Estimates for ideal, clean interfaces

Task: estimate the ML-estimated r2SCAN+rVV10 result for Pm-3m TiTc(110) on P63/mmc Ti2GaN(0001).
Answer: work of separation 5 J/m^2

Q: What does ML-estimated r2SCAN+rVV10 give for Pn-3m SiC2N4(110) on P213 OsSi(110)?
A: The work of separation is 1.1 J/m^2.

Q: What does ML-estimated r2SCAN+rVV10 give for YIr₂(100) [Fd-3m] grown on Na(100) [Im-3m]?
A: The work of separation is 1.6 J/m^2.

Q: What does ML-estimated r2SCAN+rVV10 give for a film of Ba(110) on rutile-structured IrO₂(101) (remark: this method has passed no lab check, and failed one on pairs that react)?
A: The work of separation is 3.1 J/m^2.

Q: What does ML-estimated r2SCAN+rVV10 give for Pm-3n W(100) on Pnma IrGe(001)?
A: The work of separation is 4.4 J/m^2.

Q: What does ML-estimated r2SCAN+rVV10 give for NdSe₂(100) [P2₁/c] grown on MgRh₂O₄(100) [Fd-3m]?
A: The work of separation is 2.4 J/m^2.

Task: estimate the ML-estimated r2SCAN+rVV10 result for Fm-3m Ir2P(111) on Fd-3m Ge(100) (remark: this method failed a lab check: work of separation).
Answer: work of separation 2.9 J/m^2

Task: estimate the ML-estimated r2SCAN+rVV10 result for R-3m CdCl2(0001) on I4/mmm Sm2O2Te(101).
Answer: work of separation 0.5 J/m^2

Q: What does ML-estimated r2SCAN+rVV10 give for Co₂Al₉(011) [P2₁/c] grown on NdZn(110) [Pm-3m]?
A: The work of separation is 2.4 J/m^2.

Q: What does ML-estimated r2SCAN+rVV10 give for Ag₃Sn(001) [Pmmn] grown on BaAgSb(10-12) [P6₃/mmc] (remark: this method failed a lab check: work of separation)?
A: The work of separation is 1.2 J/m^2.

Task: estimate the ML-estimated r2SCAN+rVV10 result for PbS(100) [Fm-3m] grown on NaO(10-10) [P-62m].
Answer: work of separation 0.8 J/m^2

Task: estimate the ML-estimated r2SCAN+rVV10 result for V₂C(110) [Pbcn] grown on NbGa₃(101) [I4/mmm].
Answer: work of separation 4.5 J/m^2